Machine-learning estimates, not calculations

surrogate r2SCAN+rVV10 predicts that Fddd TiSi2(111) on P4/mmm CoPt(101) has a work of separation of 3.42 J/m².

surrogate r2SCAN+rVV10 predicts that rock-salt InTe(111) on a tetragonal SrMoO$_4$(112) substrate (remark: this method failed a lab check: work of separation) has a work of separation of 0.46 J/m².

surrogate r2SCAN+rVV10 predicts that Td-WTe$_2$(001) on a rhombohedral KDyS$_2$(0001) substrate (remark: this method failed a lab check: work of separation) has a work of separation of 0.23 J/m².

surrogate r2SCAN+rVV10 gives Fm-3m Ac(111) on Pm-3m MgPd(111) a work of separation of 2.69 J/m².